Approximate values: calculated results with some random noise added.

The approximate DFT-r2SCAN number for the migration barrier for 3D diffusion of Ge migration by the vacancy mechanism in CoSi2 (Fm-3m, fluorite-type, on Co's site, paired with a vacancy of Co) (remark: In r2SCAN the search met a form with two or more host atoms on other elements' sites, 1.7 eV under the path's top) is 2.43 eV.
Approximate DFT-HSE06 puts the migration barrier for 3D diffusion for Sn migration by the vacancy mechanism in SiC (F-43m, 3C, on Si's site, paired with a vacancy of Si, charge -1, unpaired electrons: 1) (remark: The final single points moved r2SCAN's barrier by -0.13 eV, so it depends on the k-points, or on which electronic state a run finds; At the lowest form or the saddle a carrier is only weakly bound, and spreads over much of the supercell) at about 4.75 eV.
The energy barrier for migration along [0 0 1] that approximate DFT-HSE06 assigns to Al hopping between interstitial positions in α-quartz O2Si (P3_221, no. 154, 3+ charge state) is about 0.0 eV.
Question: For Fe hopping between interstitial positions in bixbyite O3Sc2 (Ia-3, no. 206, 3+ charge state, unpaired electrons: 5), what is the migration barrier for 3D diffusion in approximate DFT-r2SCAN? Answer: about 1.29 eV.
The approximate DFT-HSE06 value of the migration barrier in the (0 0 1) plane for Br hopping between interstitial positions in OZn (1+ charge state) (remark: In r2SCAN a form with the displaced host atom further from the guest, or the host further rearranged, lies up to 0.2 eV below the lowest compact form) is about 0.5 eV.
